Estimates, from a fitted model

# ML-estimated bandgap [eV]; ML-estimated melting point [kelvins]; ML-estimated average volume per atom [Å³]
CaSr2P2 is 2.02 1649 29
VNa3O4 is 3.67 1215 13.6
In2FeS3.65Se0.35 (Fd-3m) is 1.36 1382 22
AlNaS2O8 is 8.11 968 11.6
Gd2Ru1.95Ti0.05O7 is 0.76 1973 12.1
CuFeV4O8 is 0.74 1739 10.6
PH9PtC3Br2 is 2.80 406 13.0
Cu0.675Al0.0323Ga0.6128Ge0.345O2 is 2.63 1397 12.4